| Crystal | Space group | Case | Theory | Energy to exchange two nearby atoms [eV] |
|---|---|---|---|---|
| Zr4In2CP | P-3m1, trigonal | C and In on each other's sites, charge: 0 | ML-r2SCAN meta-GGA | 3.97 |
| intermetallic Ta2WMo3 | Amm2, orthorhombic | W and Mo on each other's sites, charge: 0 | ML-r2SCAN meta-GGA | -0.04 |
| LiZr6MnZn7Cu2 | I4/mmm, tetragonal | Cu and Zn on each other's sites, charge: 0 | ML-r2SCAN meta-GGA | -0.08 |
| Ag2SnTe3 (silver tin telluride) | Imm2, orthorhombic | Ag and Sn on each other's sites, charge: 0 | ML-r2SCAN+rVV10 | 0.96 |